ML estimates (not calculations).

We ran ML-r2SCAN+rVV10 with HSE06 band edges on the cubic Cu$_{3}$NbS$_{4}$ (110)/cubic Si (100) heterointerface, fit 2 and found that its valence band step from the substrate to the film is -1.06 eV.
When BiMoTiO$_{6}$ in P312 is calculated with ML-r2SCAN meta-GGA (remark: without LO-TO splitting), the highest-frequency Γ mode without LO–TO splitting is 726 cm^-1.
We ran ML-HSE06+SOC on an In$_{0.375}$Ga$_{0.625}$As/AlAs$_{0.8125}$P$_{0.1875}$ heterostructure on a (001) AlAs$_{0.75}$P$_{0.25}$ substrate (remark: this method failed a lab check) and found that its valence band step from the second layer to the first layer is 0.84 eV.
When Mg$_{23}$Pa$_{6}$Al$_{4}$Ag$_{2}$ in Imm2 is calculated with ML-r2SCAN meta-GGA, the modulus of elasticity in shear is 30.5 GPa.